Machine-learning estimates, not calculations

Compound	Space group	Case	Theory	Remark	Result
baddeleyite (ZrO2)	-	1NN complex of one In atom in place of a host Zr atom with Lu on the Zr sublattice	ML-estimated HSE06	shallow levels aren't counted	E(0/-2) − E_VBM 1.17 eV
α-quartz SiO2	-	aluminum replacing a silicon atom next to a hydrogen interstitial	ML-predicted HSE06	shallow levels aren't counted	thermodynamic charge transition level (0/-2) from the valence band 6.41 eV
cubic Y2O3	Ia-3	nitrogen at an oxygen site next to silicon replacing an oxygen atom	ML-HSE06	shallow levels aren't counted	thermodynamic charge transition level (+3/+1) from the valence band 2.99 eV
monoclinic HfO2	-	single Sr atom replacing Hf and Ag at a site normally held by Hf on neighbouring sites	estimated HSE06	shallow levels aren't counted	transition level above valence band (-2/-3) 1.69 eV
4H-SiC	-	nearest-neighbor pair of substitutional P on the C sublattice and In in place of one Si atom	surrogate HSE06	shallow levels aren't counted	E(+1/0) − E_VBM 0.06 eV
θ-Al2O3	-	F at an interstitial site in the first coordination shell of the Fe interstitial	estimated HSE06	shallow levels aren't counted	0/-1 level relative to the VBM 4.96 eV
MgO	Fm-3m	single Ni interstitial in the first coordination shell of an extra H atom between lattice sites	estimated HSE06	shallow levels aren't counted	+2/+1 thermodynamic level (from VBM) 3.13 eV
silicon	-	V_Si defect as a nearest neighbour of interstitial C	ML-HSE06	shallow levels aren't counted	ε(0/-1) referenced to the valence band edge 0.93 eV